Estimated by a model fitted to DFT

Within ML-estimated r2SCAN+rVV10, YPO$_{4}$ (110) with an Al (110) overlayer (remark: this method failed a lab check: work of separation) is found to have an ideal work of separation of 0.8 J/m2.
Within ML-estimated r2SCAN+rVV10, La$_{2}$Hf$_{2}$O$_{7}$ (110) with a MoSi$_{2}$ (101) overlayer (remark: this method failed a lab check: work of separation) is found to have an ideal work of separation of 1 J/m2.
Within ML-estimated r2SCAN+rVV10, Fd-3m Ge(110) on Fm-3m NaI(110) is found to have an ideal work of separation of 0.4 J/m2.
LaPd$_{3}$ (110) with a Cu$_{6}$Sn$_{5}$ (100) overlayer was studied in ML-estimated r2SCAN+rVV10, where its ideal work of separation equals 2.8 J/m2.
AgAlTe$_{2}$ (101) with a HfC (100) overlayer was studied in ML-estimated r2SCAN+rVV10 (remark: this method failed a lab check: work of separation), where its ideal work of separation equals 1 J/m2.
Within ML-estimated r2SCAN+rVV10, Co$_{2}$Si (001) with an Ag (110) overlayer is found to have an ideal work of separation of 2.3 J/m2.
Fd-3m LaRu2(110) on F-43m CdSe(110) was studied in ML-estimated r2SCAN+rVV10 (remark: this method failed a lab check: work of separation), where its ideal work of separation equals 1.7 J/m2.
Within ML-estimated r2SCAN+rVV10, ZrGeO$_{4}$ (001) with a NbAs$_{2}$ (20$\bar{1}$) overlayer (remark: this method failed a lab check: work of separation) is found to have an ideal work of separation of 1 J/m2.